Surrogate-model predictions

monoclinic HfO2 (space group P2_1/c), complex formed by a fluorine-on-oxygen substitution and a lithium-on-hafnium substitution / estimated hybrid DFT (HSE06) / E_bind (isolated defects minus complex) for Fermi energy at the conduction band edge: 1.23 eV
3C-CSi, diffusion of the Ta(C)-V(C) complex, q=+4 / ML-estimated hybrid DFT (HSE06) / migration barrier: 6.05 eV
theta-Al2O3, complex formed by a calcium-on-aluminum substitution and a fluorine-on-oxygen substitution / surrogate hybrid DFT (HSE06) / E_bind (isolated defects minus complex) for (Ca(Al)-F(O))× from Ca(Al)′ + F(O)•: 1.2 eV
monoclinic O2Zr, complex formed by an indium-on-zirconium substitution and a scandium-on-zirconium substitution / surrogate hybrid DFT (HSE06) / E_bind (isolated defects minus complex) for (In(Zr)-Sc(Zr))× from In(Zr)× + Sc(Zr)×: 1.02 eV
diamond-cubic Si, interstitial rhenium diffusion, q=+1 / ML-predicted hybrid DFT (HSE06) / migration barrier: 1.68 eV